Surrogate-model predictions

I4/mmm TaNi2(001) on R-3 Mo3Te4(10-11) by ML-estimated r2SCAN+rVV10 => work of separation 2.2 J/m²
tetragonal V3B2(100)/tetragonal KrF2(101) interface by ML-estimated r2SCAN+rVV10 (remark: this method failed a lab check: work of separation) => work of separation 6.02 J/m²
rhombohedral PdCoO2(0001)/orthorhombic GeS(100) interface by ML-estimated r2SCAN+rVV10 (remark: this method failed a lab check: work of separation) => work of separation 2.85 J/m²
orthorhombic ZrGe(110)/orthorhombic ZrSi2(010) interface by ML-estimated r2SCAN+rVV10 => work of separation 2.61 J/m²
P6/mmm YGa2(0001) on I4/mcm TiSb2(112) by ML-estimated r2SCAN+rVV10 => work of separation 2.27 J/m²
Pm-3m YMg(100) on C2/m Ni3Sn4(001) by ML-estimated r2SCAN+rVV10 => work of separation 2.54 J/m²
W(100) (Im-3m)/rhombohedral RbTmO2(10-11) interface by ML-estimated r2SCAN+rVV10 (remark: this method failed a lab check: work of separation) => work of separation 0.74 J/m²
P4/mmm CoPt(001) on Pbcn FeAl3Si2(001) by ML-estimated r2SCAN+rVV10 => work of separation 4.82 J/m²
Mo(110) bonded to TaSi2(11−21) (C40 structure) by ML-estimated r2SCAN+rVV10 (remark: this method has passed no lab check, and failed one on pairs that react) => work of separation 4.42 J/m²
trigonal PtSe2(0001)/hexagonal Zr5Si3(10-10) interface by ML-estimated r2SCAN+rVV10 => work of separation 2.29 J/m²
tetragonal Cu2ZnGeS4(110)/cubic RbCl(110) interface by ML-estimated r2SCAN+rVV10 => work of separation 0.38 J/m²
trigonal V6C5(0001)/TaN(11-20) (P-6m2) interface by ML-estimated r2SCAN+rVV10 => work of separation 4.42 J/m²